Estimated by a model fitted to DFT

## orthorhombic PdSi (111)/tetragonal TaTe4 (100)
estimated r2SCAN+rVV10 results
work of interfacial separation: 1 J/m²

## cubic Cu (110)/trigonal La2O3 (0001)
estimated r2SCAN+rVV10 results
remark: this method failed a lab check: work of separation
work of interfacial separation: 1.3 J/m²

## monoclinic ZrTe3 (001)/orthorhombic V2B3 (111)
estimated r2SCAN+rVV10 results
work of interfacial separation: 1 J/m²

## cubic Rh (100)/orthorhombic KCuO2 (010)
estimated r2SCAN+rVV10 results
remark: this method failed a lab check: work of separation
work of interfacial separation: 0.4 J/m²

## I-43d Cu15Si4(110) on Fm-3m Ag(110)
estimated r2SCAN+rVV10 results
work of interfacial separation: 2.4 J/m²

## Au (001) bonded to orthorhombic perovskite-structured NaTaO3 (001)
estimated r2SCAN+rVV10 results
remark: this method failed a lab check: a work of adhesion's change between two substrates
work of separation (WoS): 0.7 J/m²

## cubic Ir (111)/cubic Cs2SnCl6 (111)
estimated r2SCAN+rVV10 results
remark: this method failed a lab check: work of separation
work of interfacial separation: 0.7 J/m²

## monoclinic Co2Al9 (001)/tetragonal NbBO4 (110)
estimated r2SCAN+rVV10 results
remark: this method failed a lab check: work of separation
work of interfacial separation: 1.8 J/m²

## Fd-3m SrPd2(100) on Pm-3m CuAu3(110)
estimated r2SCAN+rVV10 results
work of interfacial separation: 2.8 J/m²

## cubic AcH2 (110)/cubic Cr (110)
estimated r2SCAN+rVV10 results
work of interfacial separation: 1.8 J/m²

## cubic TiC (100)/orthorhombic NbB (001)
estimated r2SCAN+rVV10 results
work of interfacial separation: 3.5 J/m²

## cubic PtAl (111)/trigonal SrZn2P2 (0001)
estimated r2SCAN+rVV10 results
remark: this method failed a lab check: work of separation
work of interfacial separation: 2.3 J/m²